orthorhombic yttrium cobalt silicide Y2Co3Si5 (Ibam, #72) / ML-r2SCAN meta-GGA / relative change in magnetic moment per unit volumetric strain, (dM/M)/(dV/V) 3.84